According to ML-r2SCAN, a neutral Au vacancy defect in Hf4AuP (P4/mcc, tetragonal) (Au-rich limit) has a unrelaxed formation energy of 2.69 eV. At the ML-r2SCAN level, a neutral N vacancy defect in TaTiN2 (P4/mmm, tetragonal) (N-rich limit) shows a unrelaxed formation energy of 2.02 eV. At the ML-r2SCAN+rVV10 level, a neutral Ag vacancy defect in AgZn2PtTe4 (I-42m, tetragonal) (Ag-rich limit) shows a unrelaxed formation energy of 0.78 eV. At the ML-r2SCAN level, a neutral O vacancy defect in GaScO3 (Pnma, orthorhombic) (O-rich limit) shows a unrelaxed formation energy of 6.0 eV. At the ML-r2SCAN level, a neutral Sn vacancy defect in AuSn (P63/mmc, hexagonal) (Sn-rich limit) shows a unrelaxed formation energy of 1.24 eV. At the ML-r2SCAN level, a neutral Ga vacancy defect in MgGa4FeNiAu2 (Amm2, orthorhombic) (Ga-rich limit) shows a unrelaxed formation energy of 1.37 eV. According to ML-r2SCAN, a neutral Bi vacancy defect in Ca2BiScO6 (P21/c, monoclinic) (Bi-rich limit) has a unrelaxed formation energy of 11.9 eV. At the ML-r2SCAN level, a neutral Hf vacancy in Hf2Cu2Mg (P42/mnm) (Hf-rich) shows a unrelaxed formation energy of 3.01 eV. According to ML-r2SCAN, a neutral Si vacancy defect in Ba2SiSb4 (Cm, monoclinic) (Si-rich limit) has a unrelaxed formation energy of 1.33 eV. According to ML-r2SCAN+U, a neutral Sr vacancy defect in Ba2SrCu3O6 (P4/mmm, tetragonal) (Sr-rich limit) has a unrelaxed formation energy of 9.0 eV. According to ML-r2SCAN, a neutral N vacancy defect in Mg5InSnPbN7 (P21, monoclinic) (N-rich limit) has a unrelaxed formation energy of 1.56 eV. At the ML-r2SCAN level, a neutral V vacancy in V2CrNi (P4/mmm) (V-rich) shows a unrelaxed formation energy of 2.33 eV. At the ML-r2SCAN level, a neutral Pd vacancy defect in CaPrPd4Al2 (P-6m2, hexagonal) (Pd-rich limit) shows a unrelaxed formation energy of 1.81 eV. According to ML-r2SCAN, a neutral O vacancy defect in h-YInO3 (O-rich limit) has a unrelaxed formation energy of 4.69 eV. At the ML-r2SCAN level, a neutral Ni vacancy defect in NiSe (P42/m, tetragonal) (Ni-rich limit) shows a unrelaxed formation energy of 1.04 eV. According to ML-r2SCAN, a neutral Cu vacancy defect in Cu2Fe3S3 (I-4m2, tetragonal) (Cu-rich limit) has a unrelaxed formation energy of 0.416 eV. At the ML-r2SCAN level, a neutral Rh vacancy defect in Co7RhSi16 (Fm-3m, cubic) (Rh-rich limit) shows a unrelaxed formation energy of 3.30 eV. According to ML-r2SCAN, a neutral Ru vacancy defect in Ru2Si3 (P63/mmc, hexagonal) (Ru-rich limit) has a unrelaxed formation energy of 3.29 eV. According to ML-r2SCAN, a neutral Al vacancy defect in Mn4IrAl (P-1, triclinic) (Al-rich limit) has a unrelaxed formation energy of 2.45 eV. According to ML-r2SCAN, a neutral P vacancy defect in SnPO4 (Cmcm, orthorhombic) (P-rich limit) has a unrelaxed formation energy of 16.7 eV. According to ML-r2SCAN, a neutral Mn vacancy in MnAu (Pm-3m) (Mn-rich) has a unrelaxed formation energy of 1.28 eV. At the ML-r2SCAN level, a neutral As vacancy defect in CuAsO2 (P-4m2, tetragonal) (As-rich limit) shows a unrelaxed formation energy of 3.42 eV. At the ML-r2SCAN level, a neutral Mn vacancy defect in MnCo10B3 (Fm-3m, cubic) (Mn-rich limit) shows a unrelaxed formation energy of 2.01 eV. At the ML-r2SCAN level, a neutral Ge vacancy in Sr6CaLaZnGe2 (P-3m1) (Ge-rich) shows a unrelaxed formation energy of 2.60 eV. At the ML-r2SCAN level, a neutral Al vacancy defect in Y10Al7Cu11Ir7 (P-62c, hexagonal) (Al-rich limit) shows a unrelaxed formation energy of 2.64 eV. At the ML-r2SCAN level, a neutral Ni vacancy defect in PtNi (R-3m, rhombohedral) (Ni-rich limit) shows a unrelaxed formation energy of 1.32 eV. At the ML-r2SCAN level, a neutral Ni vacancy defect in TiNi9PdRh (C2/c, monoclinic) (Ni-rich limit) shows a unrelaxed formation energy of 1.35 eV. At the ML-r2SCAN level, a neutral Si vacancy defect in SrNi2Si (P63/mmc, hexagonal) (Si-rich limit) shows a unrelaxed formation energy of 3.64 eV. At the ML-r2SCAN level, a neutral Nd vacancy defect in M′-type NdTaO4 (Nd-rich limit) shows a unrelaxed formation energy of 17.3 eV. At the ML-r2SCAN level, a neutral Mg vacancy in Mg5S6 (C2/m) (Mg-rich) shows a unrelaxed formation energy of 5.7 eV. According to ML-r2SCAN, a neutral N vacancy in Ta3N2 (Pnma) (N-rich) has a unrelaxed formation energy of 2.81 eV. According to ML-r2SCAN+rVV10, a neutral vacancy in S (P3121, trigonal) (S-rich limit) has a unrelaxed formation energy of 1.44 eV.